A fitted model's guesses for possibly hypothetical materials (not calculations)

formula	symmetry	system	theory	ionization energy [eV]
Li₃Cu₃Sn₅Te₆S₄	C2/c	(0 0 1) facet	ML-r2SCAN meta-GGA	4.95